Neural-network predictions for materials that may not exist (not simulated directly):

A neutral Te vacancy in BeTlInHg2Te5 (space group Pmn21) (Te-rich) was studied in ML-r²SCAN+rVV10, where its ΔE_f equals 1.31 eV.
Within ML-r²SCAN, a neutral Ba monovacancy (VBa) in cubic Ba₃Pd₄Ge₄ (space group No. 217) (Ba-rich) is found to have a ΔE_f of 2.61 eV.
A neutral W vacancy in WSe2 (space group R3m) (W-rich) was studied in ML-r²SCAN+rVV10, where its ΔE_f equals 5.45 eV.
A neutral Tc monovacancy (VTc) in orthorhombic TcGe (space group No. 62) (Tc-rich) was studied in ML-r²SCAN, where its ΔE_f equals 0.71 eV.